Approximate values: calculated results with some random noise added.

As for migration of the Si$_{Ir}$–V$_{Ir}$ pair in fcc Ir, the formation energy of a vacancy with approximate r²SCAN comes out at about 2.21 eV.
Checked the approximate HSE06 with spin–orbit coupling valence band offset of the first layer with respect to the second layer for CdS0.75Se0.25/Zn0.0625Mg0.9375S0.9375Te0.0625 on ZnS0.375Te0.625(110) and got 0.1 eV.
The approximate HSE pair binding energy for neutral pair from neutral constituents (energy cost of separating the pair) for a Sc–Hf defect pair (ScAl–HfAl) in w-AlN is 0.16 eV.
For reference, the approximate r²SCAN ΔE$_{m}$ for migration in the (1 0 0) plane for B hopping between interstitial positions in orthorhombic YF$_{3}$ (-1 charge state, unpaired electrons: 2) (remark: In HSE06 the form with 0 unpaired electrons is 0.13 eV lower, and its own barrier is 1.29 eV) is 1.00 eV.
